1. La2YBi3 (I4/mmm): ML-r2SCAN+rVV10 modulus of rigidity (G) 31.7 GPa
2. (10-11) NaInS2 surface (R-3m), from the bulk band edges: ML-DFT-r2SCAN ionisation energy 5.56 eV
3. glassy Al0.77Hf0.13Y0.1Ox: ML-r2SCAN+rVV10 (remark: a learned potential made the glass) ρ 4.45 g/cm3
4. Gd2Co2O3S2 (I4/mmm), absolute temperature 300 K: ML-DFT-r2SCAN lattice thermal conductivity κ_pure of isotopically pure material 4.1 W/m-K
5. CuBe4TeSe3 (R3m): ML-DFT-r2SCAN estimated VBM–CBM gap 0.73 eV
6. Li3Be2(PO4)F4 (P-4): ML-DFT-r2SCAN incompressibility 62 GPa
7. Mg(10-10)/single-layer SnSe junction: ML-r2SCAN+rVV10 unrelaxed separation energy per unit area 0.76 J/m²
8. Ga3Si4Se3S6 (R3): ML-HSE06+D3 estimated VBM–CBM gap 2.06 eV
9. InxGa1−xP (x = 0.8125)/Zn0.625Cd0.375S0.5Te0.5 heterojunction, coherently strained to (001)-oriented InP: ML-HSE06+SOC (remark: this method failed a lab check) CBO (second layer relative to the first layer) 0.33 eV
10. Ge impurity in Cu at T = 800 K: ML-DFT-r2SCAN segregation free energy at grain boundaries (ΔF_seg) -0.38 eV
11. film of Hf(0001) on C54-structured TiSi2(010): ML-r2SCAN+rVV10 (remark: this method failed a lab check) work of separation 3.95 J/m²
12. β-AlxIn1−xGaO3 (x = 0.5)/β-AlInxGa1−xO3 (x = 0.5) heterojunction, coherently strained to (010)-oriented β-Ga2O3: an ML model of a dielectric-dependent hybrid+SOC (remark: this method failed a lab check) VBO (first layer relative to the second layer) 0.26 eV
13. glassy Mo0.36N0.28H0.2Si0.16 (1.854 g/cc): ML-r2SCAN+rVV10 (remark: a learned potential made the glass) modulus of elasticity 129 GPa
14. Ge/Si1−xGex (x = 0.34375) heterojunction, coherently strained to (001)-oriented ZnSe: ML-HSE06+SOC (remark: this method failed a lab check) CBO (second layer relative to the first layer) -0.37 eV
15. Ca3Ce2UP6 (C2/m): ML-DFT-HSE06 estimated VBM–CBM gap 0.55 eV
16. La3H5NbO14 (C2): ML-DFT-r2SCAN effective mass of holes 9.7 m0
17. CsKBr2F2 (I4mm), (103) surface: ML-r2SCAN+rVV10 ionisation energy 5.89 eV
18. CaBi6O4(PO4)4 (P1), Ca_Bi: ML-r2SCAN with HSE06 band edges (remark: further charges may be stable) (0/-) defect level above the top of the valence band 0.90 eV
19. Ti4Be26Ga3ReAu6 (P4/mmm): ML-r2SCAN, quasi-harmonic to first order average linear CTE at 300 K (r2SCAN) 10.3 10⁻⁶/K
20. film of Sr(111) on diamond-structured C(001): ML-r2SCAN+rVV10 with HSE06 band edges electron Schottky barrier 4.20 eV
21. cubic LuS(100)/hexagonal InN(11-20) contact: ML-r2SCAN+rVV10 with HSE06 band edges (remark: this method failed a lab check) electron Schottky barrier -0.88 eV
22. AlN(10-10) covered by NbCr2: ML-DFT-r2SCAN γ_int 2.55 J/m²
23. tungsten (Im-3m), Fe at infinite dilution: ML-DFT-r2SCAN heat of solution ΔH_sol from the pure element 0.96 eV
24. Li2ThMnBe4N6 (C2/c): ML-DFT-r2SCAN high-frequency dielectric constant 7.76